Crystal & Symmetry & Case & Method & Remark & Result \\
\hline
MnCr2VTe6 & P-31c & (0001) surface & ML-r2SCAN meta-GGA & - & E$_{vac}$ − E$_{F}$ 4.41 eV \\
PbFrC$_{3}$ClF$_{9}$ & P2$_{1}$3, No. 198 & - & ML-r2SCAN meta-GGA & - & modulus of rigidity 4.75 GPa \\
Tl (0001)/SiC (110) (zinc blende structure) interface & - & - & ML-r2SCAN+rVV10 & this method failed a lab check & work of separation 1.34 J/m2 \\
Mg$_{2}$YSi$_{2}$ & P4/mmm, No. 123 & - & ML-r2SCAN meta-GGA & - & plasma frequency 4.28 eV \\
Ga$_{12}$Al$_{4}$As$_{5}$P$_{10}$N & P$\bar{1}$, No. 2 & - & ML-r2SCAN meta-GGA & - & electron effective mass 0.32 mₑ \\
BaCu$_{2}$(PO$_{4}$)$_{2}$·H$_{2}$O & P2$_{1}$2$_{1}$2$_{1}$, No. 19 & - & ML-r2SCAN meta-GGA & - & electron effective mass 15.8 mₑ \\
monolayer TiS$_{3}$/Y (0001) & - & - & ML-r2SCAN+rVV10 & - & unrelaxed interfacial cleavage energy 6.11 J/m2 \\
Sc2YGa9 & P4/mmm & - & ML-r2SCAN meta-GGA & - & formation energy from the elements -0.51 eV/atom \\
Ir$_{3}$Ni$_{3}$CoFe$_{13}$ & P$\bar{6}$m2, No. 187 & - & ML-r2SCAN meta-GGA & - & α$_{V}$/3 at 300 K 10.3 ×10⁻⁶ K⁻¹ \\
SnMgAs$_{2}$ & I$\bar{4}$2d, No. 122 & (101) slab, from the bulk band edges & ML-HSE06 hybrid DFT & - & IP 4.91 eV \\
Th5Ga2Cu5Pd3 & I4/mmm & - & ML-r2SCAN meta-GGA & - & plasma frequency 2.96 eV \\
CsAsTe & Pnma, No. 62 & (100) slab & ML-r2SCAN meta-GGA & - & IP 3.52 eV \\
tetragonal CaHCl (001) covered by tetragonal CoGa$_{3}$ (001) & - & - & ML-r2SCAN+rVV10 & this method failed a lab check & work of separation 0.36 J/m2 \\
Ta$_{2}$CdHgS$_{7}$ & Imma, No. 74 & - & ML-HSE06 hybrid DFT & - & estimated energy gap 0.54 eV \\
Y$_{2}$O$_{3}$ (yttrium oxide) & P2$_{1}$/c, No. 14 & $\mathrm{V_{O}}$ migration, ion charge: -2, path: the easiest & ML-HSE06 on a learned potential's paths & - & migration energy barrier 0.66 eV \\
Li$_{2}$WS$_{4}$ bilayer & - & - & ML-r2SCAN+rVV10 & this method failed a lab check & work of separation 0.179 J/m2 \\